# A fitted model's guesses (not calculations)

With ML-r²SCAN, we obtain for AgSb on amorphous ZrO2 (remark: a learned potential made the glass) an unrelaxed work of separation of 0.27 J m-2. With ML-r²SCAN, we obtain for Cu3V on amorphous ZrO2 (remark: a learned potential made the glass) an unrelaxed work of separation of 1.56 J m-2. Calculations on crystalline Nb3TiN4 on amorphous SiO2 with ML-r²SCAN (remark: a learned potential made the glass) yield an unrelaxed work of separation of 0.73 J m-2. Calculations on Ga3Sr on amorphous ZrO2 with ML-r²SCAN (remark: a learned potential made the glass) yield an unrelaxed work of separation of 1.82 J m-2. Calculations on crystalline PdRu on amorphous HfO2 with ML-r²SCAN (remark: a learned potential made the glass) yield an unrelaxed work of separation of 1.39 J m-2. Calculations on Pb3Ba on amorphous HfO2 with ML-r²SCAN (remark: a learned potential made the glass) yield an unrelaxed work of separation of 1.45 J m-2. With ML-r²SCAN, we obtain for HfNb on amorphous Al2O3 (remark: a learned potential made the glass) an unrelaxed work of separation of 3.61 J m-2. With ML-r²SCAN, we obtain for Fe3Tc on amorphous HfSiO4 (remark: a learned potential made the glass) an unrelaxed work of separation of 1.46 J m-2. Calculations on Pd3Co on amorphous HfO2 with ML-r²SCAN (remark: a learned potential made the glass) yield an unrelaxed work of separation of 1.38 J m-2. Calculations on W3Ir on amorphous HfSiO4 with ML-r²SCAN (remark: a learned potential made the glass) yield an unrelaxed work of separation of 1.79 J m-2. With ML-r²SCAN, we obtain for Tc3Si on amorphous HfO2, interfacial oxygen 7 nm⁻² (remark: a learned potential made the glass) an unrelaxed work of separation of 2.74 J m-2. Calculations on AuIr on amorphous ZrO2, interfacial oxygen 4.5 nm⁻² with ML-r²SCAN (remark: a learned potential made the glass) yield an unrelaxed work of separation of 2.33 J m-2. Calculations on BeCa on amorphous ZrO2 with ML-r²SCAN (remark: a learned potential made the glass) yield an unrelaxed work of separation of 3.27 J m-2. With ML-r²SCAN, we obtain for crystalline IrRu on amorphous Al2O3, interfacial oxygen 7 nm⁻² (remark: a learned potential made the glass) an unrelaxed work of separation of 1.27 J m-2. Calculations on Mn3Hf on amorphous ZrO2, interfacial oxygen 7 nm⁻² with ML-r²SCAN (remark: a learned potential made the glass) yield an unrelaxed work of separation of 3.41 J m-2. With ML-r²SCAN, we obtain for YNb on amorphous SiO2 (remark: a learned potential made the glass) an unrelaxed work of separation of 2.91 J m-2.